ML estimates for materials that may not exist (not calculations)

With ML-r2SCAN, we obtain for tetragonal Y$_2$NiZnC [P4/mmm, tetragonal] a bulk modulus of 102 GPa.
With ML-r2SCAN+rVV10, we obtain for glassy Si$_{0.859}$C$_{0.141}$:H (22 at.% H, mass density 2.052 g cm⁻³) (remark: a learned potential made the glass) a Young's modulus of 87 GPa.
Calculations on Cu$_3$Ru on an amorphous ZrO$_2$ substrate, with 7 interfacial O atoms per nm² with ML-r2SCAN (remark: a learned potential made the glass) yield a unrelaxed work of separation of 2.69 J/m².
With ML-r2SCAN+U, we obtain for rhombohedral Mg$_2$MnSnO$_6$ [R-3m, rhombohedral] (remark: without LO-TO splitting) a top optical phonon of 731 cm⁻¹.
With ML-HSE06, we obtain for Al-site Mn (Mn$_{\mathrm{Al}}$) in AlSb (aluminum antimonide) (remark: further charges may be stable) a transition level above valence band (0/-1) of 0.15 eV.
With ML-r2SCAN+rVV10, we obtain for amorphous Al62Ta23Co15 oxynitride with 11% N (remark: a learned potential made the glass) a density of 5.18 g/cm³.
With ML-r2SCAN+rVV10, we obtain for Mn/Cs site exchange in orthorhombic Cs$_2$MnS$_2$ [Ibam, orthorhombic] (charge: 0) an energy to exchange two nearby atoms of 3.32 eV.
Calculations on Si(111) covered by Ti$_2$AlC, with Sb segregation with ML-r2SCAN yield an interface energy of 0.00 J/m².
With ML-r2SCAN+rVV10, we obtain for amorphous Si55Hf45 oxynitride with 8% N (remark: a learned potential made the glass) a Young's modulus of 99 GPa.
With ML-r2SCAN+rVV10, we obtain for monoclinic HgIn$_2$Se$_3$ [C2/m, monoclinic] a bulk modulus of 18.8 GPa.
With ML-r2SCAN+rVV10, we obtain for Bi$_2$Se$_3$ monolayer on a ZrN(100) electrode a unrelaxed work of separation of 1.71 J/m².
Calculations on vacancy-mediated Fe self-diffusion in rhombohedral Fe$_3$Co$_9$Ge$_8$Te$_{24}$ [R3m, rhombohedral] (path: the easiest) with ML-r2SCAN on a learned potential's paths yield a migration barrier of 1.77 eV.
With ML-r2SCAN, we obtain for tetragonal CrFe$_7$Ir$_{24}$ [I4/mmm, tetragonal] a predicted band gap of 0.00 eV.
Calculations on trigonal Mg$_{12}$Cu$_8$Si$_2$As$_5$ [P31m, trigonal] with ML-r2SCAN yield a mean linear thermal expansion at 300 K of 17.9 ppm/K.
Calculations on GdTaO$_4$(001) with a MgGeN$_2$(010) overlayer with ML-r2SCAN+rVV10 with HSE06 band edges (remark: 4f levels left out) yield a valence offset (film less substrate) of 0.97 eV.
Calculations on amorphous In40Sn35Ga13Si12 oxide with ML-r2SCAN+rVV10 (remark: a learned potential made the glass) yield a density of 6.07 g/cm³.
With ML-HSE06 + SOC, we obtain for the junction between In$_{0.75}$Al$_{0.25}$As$_{0.1875}$P$_{0.8125}$ and In$_{0.3125}$Al$_{0.25}$Ga$_{0.4375}$As (substrate: GaAs(001)) (remark: this method failed a lab check) a hole barrier from the first layer into the second of -0.37 eV.
With ML-HSE06, we obtain for rhombohedral MgRh$_2$Se$_4$ [R-3m, rhombohedral] an electronic permittivity of 12.3.
With ML-r2SCAN, we obtain for La3CF5 [C2/c] an energy of formation of -3.49 eV per atom.
With ML-r2SCAN+U+rVV10, we obtain for NaGdTi₁₆Sn₁₄O₄₈ [R3, No. 146] an energy of formation of -2.60 eV per atom.
Calculations on glassy titanium-boron-hydrogen (31 at.% Ti, 29 at.% B and 40 at.% H, mass density 2.045 g cm⁻³) with ML-r2SCAN+rVV10 (remark: a learned potential made the glass) yield a Young's modulus of 178 GPa.
With ML-r2SCAN, we obtain for Ge and Mo on each other's sites in GeMo2O8 [C2/c] (charge: 0) an energy to exchange two nearby atoms of 2.26 eV.
Calculations on glassy Al$_{44}$O$_{35.8}$N$_{20.1}$ with ML-r2SCAN (remark: a learned potential made the glass) yield a formation energy of -2.35 eV/atom.
Calculations on Zr5Ga2Se2 [I4/mmm] with ML-r2SCAN yield an energy of formation of -0.98 eV per atom.
Calculations on LaSc2P3 [C2/m] with ML-r2SCAN+rVV10 yield an energy of formation of -1.69 eV per atom.
Calculations on a (001)-oriented surface of tetragonal Cs$_3$HgGeBr$_3$F$_4$ [I4$_1$/acd, tetragonal] (from the bulk band edges) with ML-HSE06 yield an ionization potential of 5.51 eV.
With ML-HSE06, we obtain for hexagonal Li$_3$La$_9$O$_3$(BO$_3$)$_8$ [P-62m, hexagonal] a predicted band gap of 5.65 eV.
Calculations on a (001)-oriented surface of triclinic CaV$_2$S$_6$·4H$_2$O [P-1, triclinic] (from the bulk band edges) with ML-HSE06 yield an ionization potential of 6.62 eV.
With ML-r2SCAN+rVV10, we obtain for a (110)-oriented surface of monoclinic K$_2$TeO$_4$ (potassium tellurate) [C2/m, monoclinic] an ionization potential of 4.91 eV.
With ML-PBEsol, we obtain for rhombohedral Ta$_6$MnAlCu$_2$Se$_7$ [R3m, rhombohedral] a resistivity at 300 K of 140 μΩ cm.
Calculations on hexagonal Cu$_9$Si$_4$B$_2$Ir$_3$ [P-62m, hexagonal] with ML-r2SCAN yield a predicted band gap of 0.00 eV.
Calculations on glassy germanium-silicon-tellurium-sulfur (6 at.% Ge, 3 at.% Si, 9 at.% Te and 82 at.% S) with ML-r2SCAN+D3 (remark: a learned potential made the glass) yield a formation energy of -0.05 eV/atom.